Surrogate-model predictions

ML-predicted DFT-HSE06 run on α-quartz SiO2 (space group P3221, trigonal), O interstitial paired with a Mg-on-Si substitution (remark: shallow levels aren't counted) finished: charge-state transition level (-1/-2) referenced to the VBM = 4.4 eV
ML-estimated DFT-HSE06 run on zircon-type ZrSiO4, C interstitial paired with a Ti-on-Zr substitution finished: association energy ((Ti_{Zr}-C_{i})^-1 from Ti_{Zr}^-1 + C_{i}^0, > 0 is attractive) = 1.05 eV
ML-estimated DFT-HSE06 run on hexagonal GaN, Ga vacancy paired with a Li-on-Ga substitution finished: association energy ((Li_{Ga}-V_{Ga})^-3 from Li_{Ga}^-2 + V_{Ga}^-1, > 0 is attractive) = -0.49 eV
surrogate DFT-HSE06 run on HfO2 (space group Pca21), W migration by the interstitial mechanism, polar orthorhombic, charge +4 finished: migration barrier = 2.68 eV
ML-predicted DFT-r2SCAN run on Ir (space group Fm-3m), Cr migration by the vacancy mechanism, fcc, on Ir's site, paired with a vacancy of Ir finished: migration barrier = 2.35 eV
ML-predicted DFT-HSE06 run on rhombohedral perovskite AlLaO3, Ni interstitial paired with a Sr-on-La substitution finished: association energy ((Sr_{La}-Ni_{i})^0 from Sr_{La}^-1 + Ni_{i}^+1, > 0 is attractive) = 0.37 eV
ML-estimated DFT-HSE06 run on Cu2O (space group Pn-3m, cubic), S-on-O substitution paired with a Cd-on-Cu substitution finished: association energy (neutral pair from neutral constituents, > 0 is attractive) = 0.08 eV
ML-estimated DFT-HSE06 run on beta-Ga2O3 (space group C2/m, monoclinic), gallium divacancy (remark: shallow levels aren't counted) finished: charge-state transition level (-4/-5) referenced to the VBM = 2.89 eV
ML-DFT-HSE06 run on ZrHfO4 (space group Pc, monoclinic), Fe interstitial paired with a Sc-on-Hf substitution, ordered alloy structure finished: association energy ((Sc_{Hf}-Fe_{i})^-1 from Sc_{Hf}^-1 + Fe_{i}^0, > 0 is attractive) = 0.18 eV
ML-predicted DFT-HSE06 run on wurtzite AlN (space group P63mc, hexagonal), Ga-on-Al substitution paired with a Fe-on-Al substitution finished: association energy ((Fe_{Al}-Ga_{Al})^0 from Fe_{Al}^0 + Ga_{Al}^0, > 0 is attractive) = -0.02 eV
ML-estimated DFT-HSE06 run on c-BN, O interstitial paired with a P-on-N substitution finished: association energy ((P_{N}-O_{i})^-2 from P_{N}^0 + O_{i}^-2, > 0 is attractive) = 0.51 eV
surrogate DFT-HSE06 run on Al2O3 (space group C2/m, monoclinic), C interstitial migration, θ-phase, q = 0 finished: migration barrier = 1.58 eV
surrogate DFT-HSE06 run on Y2O3 (space group Ia-3, cubic), vanadium interstitial migration, bixbyite, q = +5 finished: migration barrier = 1.9 eV
ML-DFT-HSE06 run on ZnSe (space group F-43m, cubic), Ni interstitial migration, zinc-blende, q = +2 finished: migration barrier = 0.56 eV
ML-DFT-HSE06 run on cubic BAs (space group F-43m), P on As's site next to interstitial H finished: association energy (EF = Ev + Eg/2, > 0 is attractive) = 0.59 eV
ML-estimated DFT-HSE06 run on C-type Sc2O3, Re-on-Sc substitution paired with a Mg-on-Sc substitution (remark: shallow levels aren't counted) finished: charge-state transition level (0/-1) referenced to the VBM = 4.47 eV
surrogate DFT-HSE06 run on 2H-MoS2 (space group P63/mmc, hexagonal), Sb-on-Mo substitution paired with a Re-on-Mo substitution finished: association energy ((Re_{Mo}-Sb_{Mo})^-1 from Re_{Mo}^0 + Sb_{Mo}^-1, > 0 is attractive) = -0.07 eV
ML-predicted DFT-HSE06 run on anatase TiO2 (space group I41/amd), F on O's site next to Si on O's site (remark: shallow levels aren't counted) finished: charge-state transition level (+5/+1) referenced to the VBM = 2.88 eV
ML-estimated DFT-HSE06 run on 4H-SiC (space group P63mc), F on Si's site next to Mg on Si's site (remark: shallow levels aren't counted) finished: charge-state transition level (+2/+1) referenced to the VBM = 0 eV
ML-DFT-HSE06 run on BeO (space group P63mc), P migration by the interstitial mechanism, wurtzite, charge +1 finished: migration barrier = 1.52 eV
ML-DFT-HSE06 run on ZnGaInO4 (space group P2/m, monoclinic), K-on-Zn substitution paired with a Cd-on-In substitution, ordered alloy structure finished: association energy ((Cd_{In}-K_{Zn})^0 from Cd_{In}^0 + K_{Zn}^0, > 0 is attractive) = 0.51 eV
ML-predicted DFT-HSE06 run on beta-Si3N4, Si vacancy paired with a Se-on-N substitution finished: association energy (neutral pair from neutral constituents, > 0 is attractive) = 7.74 eV
ML-DFT-HSE06 run on baddeleyite (ZrO2), Re-on-Zr substitution paired with a Cl-on-O substitution (remark: shallow levels aren't counted) finished: charge-state transition level (-1/-2) referenced to the VBM = 4.84 eV
estimated DFT-HSE06 run on zincite (ZnO), Te-on-O substitution paired with a N-on-O substitution finished: association energy ((N_{O}-Te_{O})^+2 from N_{O}^+1 + Te_{O}^+1, > 0 is attractive) = 1.35 eV